Surrogate-model predictions

crystal & functional & remark & separation work [J/m^2] \\
\hline
tetragonal WB(001)/orthorhombic K$_{2}$PtS$_{2}$(001) & ML-r²SCAN+rVV10 & this method failed a lab check: work of separation & 0.47 \\
cubic TiW(100) [bcc (100)]/rhombohedral Zr$_{3}$O(11$\bar{2}$3) & ML-r²SCAN+rVV10 & - & 3.97 \\